Neural-network predictions for possibly hypothetical materials

When the Zn0.9375Mg0.0625S0.1875Se0.8125/MgS interface grown on GaAs(001) is calculated with ML-HSE06+SOC (remark: this method failed a lab check), the valence-band edge of Zn0.9375Mg0.0625S0.1875Se0.8125 above that of MgS is 1.54 eV. When the AlxGa1−xP (x = 0.0625)/AlxGa1−xP (x = 0.5) interface grown on GaAs(001) is calculated with ML-HSE06+SOC (remark: this method failed a lab check), the valence-band edge of Al0.0625Ga0.9375P above that of Al0.5Ga0.5P is 0.28 eV. When the MgSe1−xTex (x = 0.75)/InxAl1−xAs (x = 0.25) interface grown on GaSb(110) is calculated with ML-HSE06+SOC (remark: this method failed a lab check), the valence-band edge of MgSe0.25Te0.75 above that of In0.25Al0.75As is -0.73 eV. We ran ML-HSE06+SOC on the MgS1−xTex (x = 0.6875)/InP1−xSbx (x = 0.25) interface grown on GaSb(001) (remark: this method failed a lab check) and found that its valence-band edge of MgS0.3125Te0.6875 above that of InP0.75Sb0.25 is -0.83 eV. We ran ML-HSE06+SOC on the GaAs1−xPx (x = 0.125)/GaP1−xSbx (x = 0.1875) interface grown on GaAs(001) (remark: this method failed a lab check) and found that its valence-band edge of GaAs0.875P0.125 above that of GaP0.8125Sb0.1875 is -0.04 eV. When the CdS/In0.25Al0.4375Ga0.3125As interface grown on In0.25Al0.75As(001) is calculated with ML-HSE06+SOC (remark: this method failed a lab check), the valence-band edge of CdS above that of In0.25Al0.4375Ga0.3125As is -1.20 eV. We ran ML-HSE06+SOC on the Al0.1875Ga0.8125As0.8125P0.1875/Al0.5Ga0.5As0.8125P0.0625Sb0.125 interface grown on MgS0.8125Te0.1875(110) (remark: this method failed a lab check) and found that its valence-band edge of Al0.1875Ga0.8125As0.8125P0.1875 above that of Al0.5Ga0.5As0.8125P0.0625Sb0.125 is -0.01 eV. When the In0.75Ga0.25As0.4375P0.5625/HgxMg1−xSe (x = 0.3125) interface grown on GaSb(001) is calculated with ML-HSE06+SOC (remark: this method failed a lab check), the valence-band edge of In0.75Ga0.25As0.4375P0.5625 above that of Hg0.3125Mg0.6875Se is 0.88 eV. When the AlxGa1−xN (x = 0.375)/InxGa1−xN (x = 0.375) interface grown on GaN(0001) is calculated with ML-HSE06+SOC (remark: this method failed a lab check), the valence-band edge of Al0.375Ga0.625N above that of In0.375Ga0.625N is -0.65 eV. We ran ML-HSE06+SOC on the InxAl1−xP (x = 0.5625)/GaAs1−xPx (x = 0.6875) interface grown on GaAs(001) (remark: this method failed a lab check) and found that its valence-band edge of In0.5625Al0.4375P above that of GaAs0.3125P0.6875 is -0.51 eV. We ran ML-HSE06+SOC on the In0.125Ga0.875As0.625Sb0.375/Ge1−xSnx (x = 0.03125) interface grown on InP(110) (remark: this method failed a lab check) and found that its valence-band edge of In0.125Ga0.875As0.625Sb0.375 above that of Ge0.96875Sn0.03125 is -0.33 eV. When In0.75Al0.1875Ga0.0625As/In0.125Ga0.875As0.6875P0.3125 on GaAs0.8125Sb0.1875(001) is calculated with ML-HSE06+SOC (remark: this method failed a lab check), the valence-band edge of In0.75Al0.1875Ga0.0625As above that of In0.125Ga0.875As0.6875P0.3125 is 0.13 eV.